# Output of a DFT surrogate for known or invented materials

WRu2UO10 (P2_1) was studied in ML-HSE06 hybrid DFT (remark: without LO-TO splitting), where its highest-frequency Γ mode without LO–TO splitting equals 910 cm-1.
the Au6Pa3RaI18Br2 (001) surface (P-1) was studied in ML-r2SCAN+rVV10, where its surface formation energy equals 0.1 J/m².
Within ML-r2SCAN meta-GGA, K14SnTe7Pb7O9 (P2_12_12_1) is found to have a static relative permittivity of 12.
Within ML-r2SCAN meta-GGA, GdTmO4 (C2/c) is found to have a G of 73 GPa.